Ba4Ti3InCu3As8Ir6 (P-4m2) by ML-r2SCAN -> width of hyperbolic range 0.00 eV
rhombohedral Hf9Ta7N24 (R3) by ML-r2SCAN -> longitudinal sound speed 5.9 km/s